Q: What does ML-HSE06 give for Gd on Ca's site in Ca3GeO [Imma] (remark: further charges may be stable; 4f levels left out)?
A: The (+/0) charge transition level above the VBM is 0.60 eV.

Task: estimate the ML-HSE06 result for Sn on In's site in AgZnInTe3 [Cm] (remark: further charges may be stable).
Answer: (+/0) charge transition level above the VBM 0.72 eV

Q: What does ML-HSE06 give for W incorporated on the Sb sublattice in weberite-type calcium pyroantimonate (remark: further charges may be stable)?
A: The (+/0) charge transition level above the VBM is 3.17 eV.

Q: What does ML-HSE06 give for Ga incorporated on the Sn sublattice in orthorhombic zinc metastannate (ZnSnO3) [#62] (remark: further charges may be stable)?
A: The (+/0) charge transition level above the VBM is 0.46 eV.

Task: estimate the ML-HSE06 result for S incorporated on the Br sublattice in rhombohedral ordered MgBr0.5Cl1.5 [#166] (remark: further charges may be stable).
Answer: (+/0) charge transition level above the VBM 1.26 eV

Task: estimate the ML-r2SCAN with HSE06 band edges result for S incorporated on the N sublattice in tetragonal Ba2UO2N2 [#139] (remark: further charges may be stable).
Answer: (+/0) charge transition level above the VBM 1.58 eV

Q: What does ML-HSE06 give for Mn incorporated on the Ag sublattice in tetragonal CsAg5S3 [#136] (remark: further charges may be stable)?
A: The (+/0) charge transition level above the VBM is 0.86 eV.

Q: What does ML-DD-RSH-CAM give for a Zr self-interstitial in rhombohedral barium zirconate (BaZrO3) [#167] (remark: further charges may be stable)?
A: The (+/0) charge transition level above the VBM is 5.06 eV.

Task: estimate the ML-r2SCAN with HSE06 band edges result for Al incorporated on the Bi sublattice in triclinic BiCu3O4 [#2] (remark: further charges may be stable).
Answer: (+/0) charge transition level above the VBM 0.59 eV

Q: What does ML-HSE06 give for Ag incorporated on the O sublattice in rhombohedral KErO2 [#166] (remark: further charges may be stable; 4f levels left out)?
A: The (+/0) charge transition level above the VBM is 3.42 eV.

Q: What does ML-HSE06 give for Al incorporated on the Si sublattice in orthorhombic dicalcium silicide (Ca2Si) [#62] (remark: further charges may be stable)?
A: The (+/0) charge transition level above the VBM is 0.07 eV.

Q: What does ML-DD-RSH-CAM give for a missing F atom in orthorhombic FrBF4 [#62] (remark: further charges may be stable)?
A: The (+/0) charge transition level above the VBM is 8.97 eV.

Task: estimate the ML-DD-RSH-CAM result for La vacancy in LaAcN2 [Cm] (remark: further charges may be stable).
Answer: (+/0) charge transition level above the VBM 0.80 eV

Task: estimate the ML-r2SCAN with HSE06 band edges result for a missing Ir atom in cubic IrSbTe [#198] (remark: further charges may be stable).
Answer: (+/0) charge transition level above the VBM 0.46 eV

Q: What does ML-HSE06 give for a missing O atom in triclinic ordered Hf0.5Ti0.5O2 [#2] (remark: further charges may be stable)?
A: The (+/0) charge transition level above the VBM is 4.04 eV.

Task: estimate the ML-HSE06 result for Eu incorporated on the Sr sublattice in orthorhombic Ba2SrO3 [#71] (remark: further charges may be stable).
Answer: (+/0) charge transition level above the VBM 2.46 eV

Q: What does ML-HSE06 give for Ni incorporated on the Er sublattice in zircon-type erbium phosphate (remark: further charges may be stable; 4f levels left out)?
A: The (+/0) charge transition level above the VBM is 0.01 eV.

Task: estimate the ML-r2SCAN with HSE06 band edges result for a Ge-on-Cu antisite in monoclinic Ti2Mn2InCuGeSe9 [#9] (remark: further charges may be stable).
Answer: (+/0) charge transition level above the VBM 1.05 eV

Q: What does ML-HSE06 give for a H interstitial defect in hexagonal ordered MnTe0.75Se0.25 [#187] (remark: further charges may be stable)?
A: The (+/0) charge transition level above the VBM is 0.37 eV.

Task: estimate the ML-r2SCAN with HSE06 band edges result for F incorporated on the O sublattice in orthorhombic Fe2VO4(AsO4) [#59] (remark: further charges may be stable).
Answer: (+/0) charge transition level above the VBM 2.54 eV

Task: estimate the ML-r2SCAN with HSE06 band edges result for O on F's site in Ba3AlF9 [Pnma] (remark: further charges may be stable).
Answer: (+/0) charge transition level above the VBM 1.48 eV

Task: estimate the ML-HSE06 result for S incorporated on the Bi sublattice in tetragonal Hf3Ni4Bi4 [#121] (remark: further charges may be stable).
Answer: (+/0) charge transition level above the VBM 0.45 eV

Q: What does ML-DD-RSH-CAM give for a missing Ca atom in tetragonal calcium tungstate (CaWO4) [#141] (remark: further charges may be stable)?
A: The (+/0) charge transition level above the VBM is 2.00 eV.

Q: What does ML-HSE06 give for Cl on O's site in CuGaO2 [R-3m] (remark: further charges may be stable)?
A: The (+/0) charge transition level above the VBM is 2.34 eV.